Values estimated by a neural network for possibly hypothetical materials

With ML-DFT-HSE06, we obtain for cubic La2RhP in No. 225 an electronic permittivity of 22.2.